Estimated by a model fitted to DFT

Within ML-predicted r2SCAN+rVV10, MgPd(111) grown on TiW(100) [bcc (100)] is found to have an ideal work of separation of 3.6 J m⁻².

LaCuO$_{3}$(11-20) grown on copper indium sulfide (110) was studied in ML-predicted r2SCAN+rVV10 (remark: this method failed a lab check: work of separation), where its ideal work of separation equals 1.4 J m⁻².

Ba$_{2}$ZnAs$_{2}$(010) grown on barium hydride iodide (001) was studied in ML-predicted r2SCAN+rVV10, where its ideal work of separation equals 0.3 J m⁻².

bismuth telluride (0001) grown on zinc metatitanate (0001) was studied in ML-predicted r2SCAN+rVV10, where its ideal work of separation equals 0.4 J m⁻².